Machine-learning estimates, not calculations

The complex formed by a S-for-C substitution and a Sb-for-Si substitution in 4H-carborundum was studied in ML-DFT-HSE06, where its binding energy Eb (S(C)× + Sb(Si)• ⇌ (S(C)–Sb(Si))•, positive if bound) equals 0.63 eV.

The complex formed by a Fe-for-Ga substitution and interstitial Co in wurtzite gallium(III) nitride (space group P63mc) was studied in ML-estimated DFT-HSE06, where its binding energy Eb (neutral defects, positive if bound) equals 1.52 eV.